# Output of a DFT surrogate for possibly hypothetical materials (not simulated directly)

* RhPd2Si4 [C2/m]: ML-r2SCAN meta-GGA elastic constant (C44) 88 GPa